A fitted model's guesses (not simulated directly).

At the ML-DFT-r2SCAN level, a neutral Ba-site vacancy in monoclinic Ba2ZrMnO6 (No. 14) (Ba-rich) shows a ΔEf of 9.7 eV.

According to ML-DFT-r2SCAN, Sc in dilute solid solution in cubic Mn (manganese metal) (No. 217) has an enthalpy of solution from the pure element of -0.3 eV.

According to ML-r2SCAN+rVV10, Hf20.7Sc8.5La7.7O58.1N5 glass (remark: a learned potential made the glass) has an elastic modulus of 126 GPa.

According to ML-r2SCAN with HSE06's shift, Si23.6Ta8.3O68.1 glass (remark: a learned potential made the glass; this method failed a lab check) has a predicted Tauc gap of 5.4 eV.

At the ML-HSE06 with spin–orbit coupling level, MgS0.25Se0.625Te0.125/In0.0625Al0.9375As0.25Sb0.75 on CdS0.3125Te0.6875(001) (remark: this method failed a lab check) shows a conduction band discontinuity ΔEc (positive if higher in the second layer) of 0.1 eV.

According to ML-DFT-HSE06, arsenic-antimony-tellurium glass (26 at.% As, 13 at.% Sb and 61 at.% Te) (remark: a learned potential made the glass) has a predicted electronic band gap ignoring tail states of 1.2 eV.

According to ML-DFT-PBEsol, rhombohedral B13C2 has a room-temperature resistivity of 46 uOhm cm.

At the ML model of a dielectric-dependent hybrid with spin–orbit coupling level, the CaSnO3/Ba0.5Pb0.5Zr0.75Ge0.25O3 heterojunction on BaZrO3(001) (remark: this method failed a lab check) shows a conduction band discontinuity ΔEc (positive if higher in the second layer) of 1.4 eV.